Estimated by a model fitted to DFT

Task: estimate the ML-r2SCAN+rVV10 result for a film of ZrW2(110) (Fd-3m) on Pt(111) (Fm-3m).
Answer: work of interfacial separation 6.19 J m-2

Q: What does ML-r2SCAN+rVV10 give for N-terminated ε-Fe2N-structured Ta2N(−12−11) covered by V(110) (remark: this method has passed no lab check, and failed one on pairs that react)?
A: The work of separation (WoS) is 4.73 J m-2.